Machine-learning estimates, not calculations

Calculations on cubic CoGa(110) on a perovskite CaSnO3(001) substrate with ML-r2SCAN+rVV10 (remark: this method failed a lab check: work of separation) yield a work of separation of 1.6 J m⁻².
Calculations on tetragonal ScPO4(110) on a perovskite YScO3(110) substrate with ML-r2SCAN+rVV10 yield a work of separation of 1.3 J m⁻².